ML-r²SCAN predicts that an Au$_5$Sn contact on AlAs(110) has an interface energy of 0.44 J/m².
ML-r²SCAN+U predicts that SrZnCo3Sn2F20 (Cc) has a hole mass of 42 m_e.
ML-r²SCAN+rVV10 predicts that Cd3ZnSe4 (P1) has a shear modulus of 17.5 GPa.
ML-HSE06 with spin–orbit coupling gives InAs0.9375Sb0.0625/In0.5625Ga0.4375As on GaP(001) (remark: this method failed a lab check) a hole barrier from the first layer into the second of 0.26 eV.
ML-r²SCAN gives the TiNi$_2$Bi (102) surface (P4/nmm, No. 129) a work function of 4.26 eV.
ML-r²SCAN+rVV10 with HSE06 band edges predicts that Ir$_3$Si(110) on a K$_3$Sb(0001) substrate (remark: this method failed a lab check) has an electron barrier of -0.24 eV.
ML-r²SCAN+rVV10 gives Ir(111) bonded to FeSi-structured RhSi(001) (remark: this method failed a lab check) a work of separation of 3.99 J/m².
ML-r²SCAN gives the ordered GaSb$_{0.125}$As$_{0.875}$ (21-31) surface (R3m, No. 160) an adsorption energy of H by r2SCAN of 0.29 eV.
ML-r²SCAN+U gives the Rb$_2$NaCrF$_6$ (01-12) surface (R-3m, No. 166) (from the bulk band edges) an ionization potential of 5.04 eV.
ML-r²SCAN+rVV10 with HSE06 band edges gives Cu3Au(111) on CaTiO3(001) (orthorhombic perovskite structure) an electron barrier of 0.36 eV.
ML-r²SCAN predicts that Sc$_2$NbAlO$_2$F$_{10}$ (P-1, No. 2) has a formation energy of -3.79 eV per atom.
ML-DD-RSH-CAM with spin-orbit coupling predicts that YMgBO$_4$ (I-4, No. 82) has a predicted band gap of 8.51 eV.
ML-r²SCAN+U gives CuHg$_4$O$_5$ (C2/c, No. 15) a bulk modulus of 54 GPa.
ML-r²SCAN predicts that La$_2$PtZn (Amm2, No. 38) has a formation energy of -0.77 eV per atom.
ML-r²SCAN with HSE06 band edges gives a LaPt$_2$ contact on GaAs(110) (remark: this method failed a lab check) an electron barrier of 0.62 eV.
ML-r²SCAN+U predicts that Na$_2$MgMnF$_6$ (C2/m, No. 12) has a mean electron effective mass of 0.56 electron masses.